Surrogate-model predictions

Task: estimate the ML-HSE06 result for the +1 state of N on As moving with a neighbouring V_As in AlAs (zinc-blende).
Answer: migration energy 2.69 eV

Task: estimate the estimated r2SCAN result for Ni on interstitial sites with charge 0 in wurtzite ZnO.
Answer: migration enthalpy 0.71 eV

Task: estimate the surrogate r2SCAN result for nickel migration by the vacancy mechanism in SiC (P63mc) (4H, on Si's site, paired with a vacancy of Si, charge 0).
Answer: migration barrier 4.37 eV

Q: What does ML-estimated HSE06 give for Sr migration by the vacancy mechanism in Al2O3 (C2/m) (θ-phase, on Al's site, paired with a vacancy of Al, charge -4)?
A: The migration barrier is 2.98 eV.

Q: What does ML-r2SCAN give for Ru_i with charge +2 in ZnSe (zinc-blende)?
A: The migration barrier is 1.11 eV.

Q: What does estimated r2SCAN give for Al-site Ag with an adjacent Al vacancy [-5] in AlN (P63mc) (wurtzite)?
A: The rate-limiting migration barrier is 2.3 eV.

Q: What does ML-predicted r2SCAN give for interstitial Ag diffusion in C (Fd-3m) (diamond-cubic, charge 0)?
A: The rate-limiting migration barrier is 1.78 eV.

Task: estimate the ML-predicted r2SCAN result for interstitially diffusing Ta in charge state +5 in HfZrO4 (ordered ferroelectric).
Answer: migration barrier 2.35 eV

Q: What does surrogate r2SCAN give for migration of interstitial Te in TiO2 (I41/amd) (anatase, charge +4)?
A: The long-range migration barrier is 1.96 eV.

Q: What does surrogate r2SCAN give for the Ta interstitial, q = +3 in La2O3 (hexagonal)?
A: The diffusion barrier is 1.67 eV.

Q: What does ML-r2SCAN give for S_int, q = 0 in Cu2O (Pn-3m) (cuprite)?
A: The migration barrier is 0.49 eV.

Task: estimate the ML-estimated r2SCAN result for Ru_int in charge state 0 in ZnTe (zinc-blende).
Answer: rate-limiting migration barrier 0.84 eV

Task: estimate the ML-predicted DFT-r2SCAN result for vanadium migration by the interstitial mechanism in YOF (R-3m) (rhombohedral, charge +1).
Answer: migration barrier 1.97 eV

Q: What does surrogate r2SCAN give for the +1 state of Li_Si bound to a nearest-neighbour Si vacancy in Si (diamond-cubic)?
A: The migration barrier is 1.37 eV.

Q: What does estimated HSE06 give for interstitially diffusing Ti, q = +4 in SnO (tetragonal)?
A: The long-range migration barrier is 1.09 eV.

Task: estimate the estimated r2SCAN result for interstitial chromium diffusion in YF3 (Pnma) (orthorhombic, charge 0).
Answer: migration barrier 0.89 eV